## Hf-Au compound Hf₂Au (space group #194)
ML-r²SCAN results
heat of formation: -0.29 eV/atom

## V-Ni-Pt compound V₂Ni₃Pt (space group #25)
ML-r²SCAN results
bulk modulus B0: 233 GPa

## Sr₂SiBiP (space group #11), (001) surface plane, from the bulk band edges
ML-r²SCAN+rVV10 results
ionisation energy: 3.30 eV

## a-Si₀.₆₇B₀.₂₃W₀.₁O₀.₅₈N₀.₉₄
ML-r²SCAN with HSE06's shift results
remark: a learned potential made the glass; this method failed a lab check
predicted Tauc bandgap Eg: 3.81 eV

## BiCo2GaS6 (space group P21/m), Zr on Bi's site
ML-HSE06 results
remark: further charges may be stable
trap level Et − Ev (0/+): 1.11 eV

## Ba₃InS₄Br (space group #140), barium on the indium site
ML-r²SCAN+rVV10 with HSE06 band edges results
remark: further charges may be stable
trap level Et − Ev (−/0): 1.18 eV

## a-Hf₀.₈₉Lu₀.₁₁O₀.₇₈N₀.₇₈
ML-r²SCAN+rVV10 results
remark: a learned potential made the glass
Young's modulus of elasticity: 161 GPa

## YMgZn2Ge2 (space group P-3m1)
ML-r²SCAN results
plasma frequency ωp: 4.72 eV

## calcium iridium antimonide (CaIrSb₂) (space group #129)
ML-r²SCAN results
predicted electronic band gap: 0.00 eV

## rubidium zinc iodide (Rb₂ZnI₄) (space group #62)
ML-r²SCAN+rVV10 results
heat of formation: -1.29 eV/atom

## Zr-Ga compound ZrGa₂ (space group #70)
ML-r²SCAN results
room-temperature resistivity: 20.2 μΩ-cm

## titanium uranium carbide (Ti₂U₂C₃) (space group #12), migration of the carbon interstitial, path: the easiest
ML-r²SCAN on a learned potential's paths results
diffusion energy barrier: 1.13 eV

## cerium palladium germanide (CePd₅Ge₃) (space group #62)
ML-r²SCAN results
heat of formation: -0.72 eV/atom

## MnCu3Ir2Pd2 (space group I4/mmm)
ML-r²SCAN results
plasma frequency ωp: 3.79 eV

## magnesium calcium selenide (Mg₃CaSe₄) (space group #215), substitutional oxygen impurity at the selenium site
an ML model of the study of a defect (r²SCAN+rVV10, against HSE06's band edges, with one trapped carrier's self-interaction removed) results
remark: further charges may be stable
defect formation energy E_f (EF at midgap, most favorable chemical potentials): 1.31 eV

## C₁₂H₁₂BiI₃N₂ (space group #2)
ML-r²SCAN+rVV10 results
heat of formation: -0.08 eV/atom

## zirconium molybdenum nitride (ZrMo₂N₂) (space group #62), (011) surface plane
ML-RPBE results
RPBE adsorption energy of CO: -1.85 eV

## calcium tantalum oxide (Ca₅Ta₂O₁₀) (space group #36), (110) surface plane
ML-r²SCAN results
surface energy: 0.98 J m-2

## I4̄2d AgAlSe₂(101)/Fm3̄m Cu(100), coincidence cell 3
ML-r²SCAN+rVV10 results
remark: this method failed a lab check
separation work: 1.49 J m-2

## Bi(0001) on a Ti-terminated Ti₅Si₃(0001) substrate
ML-r²SCAN+rVV10 results
remark: this method failed a lab check
ideal work of separation (W_sep): 1.72 J m-2

## tungsten copper chromium oxide (WCuCr₂O₈) (space group #119)
ML-r²SCAN+U results
heat of formation: -1.74 eV/atom

## zirconium scandium vanadium nitride (Zr₄Sc₆V₂N₉) (space group #12), (311̄) surface plane
ML-RPBE results
ΔE_O (RPBE): -2.56 eV

## Si₀.₈Ta₀.₂O₁.₅₃N₀.₃₈/3C-SiC
ML-r²SCAN with hybrid band edges results
remark: a learned potential made the glass; this method failed a lab check
conduction-edge offset (Si₀.₈Ta₀.₂O₁.₅₃N₀.₃₈ minus 3C-SiC): 2.42 eV

## Ge₀.₈₇₅Si₀.₁₂₅/Ge₀.₀₉₃₇₅Si₀.₉₀₆₂₅ interface on a (001) Si₀.₇₅Ge₀.₂₅ substrate
ML-HSE06 + SOC results
remark: this method failed a lab check
conduction band discontinuity ΔEc (positive if higher in Si₀.₉₀₆₂₅Ge₀.₀₉₃₇₅): -0.41 eV